A fitted model's guesses for materials that may not exist.

With ML-DFT (r2SCAN), we obtain for a (023)-oriented ZnMoO$_{4}$ surface (space group Cmcm) an E$_{vac}$ − E$_{VBM}$ of 8.0 eV.
With ML-hybrid DFT (HSE06), we obtain for the point defect Va$_\text{O}$ in perovskite LaZrO$_{2}$N (remark: further charges may be stable) an ε(0/+) − E$_{v}$ of 2.4 eV.
With ML-DFT (r2SCAN), we obtain for the neutral point defect Va$_\text{Zn}$ in ZnTiSe$_{3}$ (space group R3c) (Zn-rich conditions) a formation enthalpy of 2.0 eV.
With ML-DFT (r2SCAN), we obtain for PtSi/ZnO(0001) an energy per unit interface area of -0.5 J/m^2.
With ML-r²SCAN with HSE06 band edges, we obtain for P vacancy in ErPS2 (space group Pnma) (in the growth that favours it most) (remark: further charges may be stable) a defect formation energy at mid-gap of 1.3 eV.
With ML-r²SCAN+rVV10, we obtain for a (101)-oriented AgI surface (space group P4$_{2}$/ncm) (from the bulk band edges) an E$_{vac}$ − E$_{VBM}$ of 5.8 eV.
Calculations on the hexagonal Co(0001)/monoclinic TaSb$_{2}$(20-1) interface with ML-r²SCAN+rVV10 (remark: this method failed a lab check) yield a work of separation W$_{sep}$ of 2.5 J/m^2.
Calculations on Hf$_{3}$Ge$_{2}$/ZnO(000-1) with ML-DFT (r2SCAN) yield an energy per unit interface area of -3.4 J/m^2.
With ML-DFT (r2SCAN), we obtain for Ag2GeSe2S (space group Cmc21) an ε$_{∞}$ (r2SCAN) of 9.
With ML-r²SCAN+rVV10, we obtain for C$_{6}$H$_{16}$GeI$_{2}$P$_{2}$ (space group P-1) an incompressibility of 11 GPa.
With ML-r²SCAN+rVV10 with HSE06 band edges, we obtain for 1L α-In$_{2}$Se$_{3}$ (tetrahedral In down) on an Al(100) electrode (remark: this method failed a lab check) a φ$_{Bn}$ of 0.3 eV.
Calculations on KTmBr$_{4}$ (space group C2/c) with ML-r²SCAN+rVV10 yield a CBM effective mass of 2.1 m₀.